These calculated values have been blurred a little, so none is exact.

The approximate HSE06 hybrid DFT functional places the E<sub>bind</sub> (neutral pair from neutral constituents, positive if bound) for substitutional germanium on the gallium site paired with a missing nitrogen atom (GeGa–VN) in GaN (gallium mononitride) at 1.1 eV.
Turning to interstitial H at the InAs/GaSb(001) interface (areal density 1.33 × 10¹⁴ cm⁻²), the approximate r2SCAN meta-GGA energy of segregation to the interface from within GaSb amounts to -0.04 eV.
For the VBM of WSe<sub>2</sub> relative to PdSe<sub>2</sub> of the PdSe<sub>2</sub>/WSe<sub>2</sub> vdW heterojunction (remark: this method failed a lab check: barrier for holes), approximate r²SCAN+rVV10 with HSE06 band edges yields about 0.88 eV.
In the approximate HSE06 hybrid DFT description of substitutional carbon on the gallium site paired with substitutional tin on the gallium site (CGa–SnGa) in GaN (gallium mononitride), the E<sub>bind</sub> (neutral pair from neutral constituents, positive if bound) is 1.29 eV.
